* LiMnCuLa in F-43m: ML-DFT (r2SCAN) shear modulus μ 19.9 GPa
* amorphous Hf90Y5Ba5 oxide: ML-r²SCAN+rVV10 (remark: a learned potential made the glass) density ρ 9.02 g/cc
* AlAs/ZnS0.125Se0.625Te0.25 heterojunction, coherently strained to (001)-oriented Ge: ML-HSE06+SOC (remark: this method failed a lab check) barrier height for electrons going from the first layer to the second layer -0.06 eV
* a-Si-Ta-O (cation ratio Si:Ta = 85:15): ML-r²SCAN+rVV10 (remark: a learned potential made the glass) density ρ 3.02 g/cc
* a-Si26.8Hf10.9O36.1N26.2: ML-r²SCAN with HSE06's shift (remark: a learned potential made the glass; this method failed a lab check) predicted Tauc-plot optical bandgap 4.24 eV
* Al11O15N in P1, S_N defect: ML-hybrid DFT (HSE06) (remark: further charges may be stable) E(+/0) - E_VBM 5.19 eV
* Co(0001) on C-ended W2C(110) (ζ-Fe2N structure): ML-r²SCAN+rVV10 (remark: this method failed a lab check) work of separation 3.59 J m-2
* HfZn2 on InP(001): ML-DFT (r2SCAN) interfacial energy per unit area (γ_int) 0.07 J m-2
* AgCd3 in Cmcm: ML-DFT (r2SCAN) resistivity ρ at 300 K 5.5 uOhm cm
* RbTeON4H in P-1: ML-DFT (r2SCAN) optical permittivity ε_opt 3.41
* La6Rh5 in P-31c, (2-1-12) surface: an ML model of the study of adsorption in HSE06+D4 (starting from r²SCAN's structures) E_ads of CO (HSE06+D4) -2.30 eV
* ZnPt(CO)4 in P42/mcm, (100) surface: ML-DFT (r2SCAN) E_surf 0.18 J m-2
* Os2LiAl3 in P1: ML-r²SCAN, from the Fermi surface mean free-carrier plasma frequency ω_pl 1.33 eV
* BiSc2Se4 in P4/nnc: ML-r²SCAN and r²SCAN+rVV10 static dielectric constant κ 25.1
* Ba15Ca4Ni5Sb8O44 in P-3m1: ML-r²SCAN+U predicted electronic band gap 3.24 eV
* BaMgSi in Pnma, Al_Mg defect: ML-hybrid DFT (HSE06) (remark: further charges may be stable) E(+/0) - E_VBM 0.26 eV
* Cr7Zn9 in I4/mmm, (101) surface: ML-DFT (r2SCAN) work function 4.12 eV
* In0.9375Ga0.0625As/In0.625Al0.125Ga0.25As on InP(001): ML-HSE06+SOC (remark: this method failed a lab check) barrier height for electrons going from the first layer to the second layer 0.24 eV
* Cu(111) on BiOCl(001) (matlockite structure): ML-r²SCAN+rVV10 with HSE06 band edges φ_Bn -0.03 eV
* ordered Ba0.25Sr0.75TiO3 in P21212: ML-r²SCANh (remark: without LO-TO splitting) maximum zone-center phonon frequency (no LO-TO splitting) 844 cm-1
* In2BiO in P4/nmm, (001) surface plane: ML-RPBE RPBE-calculated hydrogen adsorption energy ΔE_H* 0.35 eV
* bismuth trioxide in Pccn, (010) surface plane, from the bulk band edges: ML-DFT (r2SCAN) ionization potential (IP) 5.54 eV
* Cu6TiNbSe8 in Fm-3m: ML-hybrid DFT (HSE06) predicted electronic band gap 0.00 eV
* antiperovskite Ti3InN(110)/tetragonal HfO2(100): ML-r²SCAN+rVV10 with HSE06 band edges (remark: this method failed a lab check) φ_Bn 1.56 eV
* amorphous silicon niobium germanium aluminum oxide (Si0.32Nb0.28Ge0.23Al0.17O2.055): ML-r²SCAN+rVV10 (remark: a learned potential made the glass) per-atom formation energy -2.66 eV/atom
* YPd in Cmcm: ML-DFT (r2SCAN) r2SCAN plasma frequency 4.72 eV
* Ni9Ga2As in P4/mmm: ML-DFT (PBEsol) predicted electronic band gap 0.00 eV
* La0.5Y0.5ScO3/PbHf0.5Ti0.5O3 heterojunction, coherently strained to (001)-oriented PrScO3: an ML model of a dielectric-dependent hybrid+SOC (remark: this method failed a lab check) barrier height for electrons going from the first layer to the second layer -2.10 eV
* PZn2Al in Fm-3m, neutral V_Zn defect, Zn-rich: ML-DFT-LDA formation enthalpy -0.57 eV
* Ti2Fe2Ir2ZnSi in Pm: ML-DFT (r2SCAN) optical permittivity ε_opt 25.4
* W-La-Fe amorphous alloy (34 at.% La and 3 at.% Fe, balance W): ML-DFT (r2SCAN) (remark: a learned potential made the glass; the modulus is about 15% above a fully relaxed glass's) Young's modulus E 66 GPa
* TaS4 in C2/c, (001) surface plane, from the bulk band edges: ML-hybrid DFT (HSE06) ionization potential (IP) 5.00 eV